Machine-learning estimates, not calculations

We ran estimated r²SCAN+rVV10 on Pnnm PtGe2(110) on P63/mmc Zr(0001) and found that its W_sep is 3.4 J/m^2.

We ran estimated r²SCAN+rVV10 on Cmcm HfGe2(010) on Fm-3m Co2MnSi(110) and found that its W_sep is 3.4 J/m^2.